SrLa (Imm2) | ML-r²SCAN (remark: without LO-TO splitting) | highest optical phonon frequency at Γ 121 cm⁻¹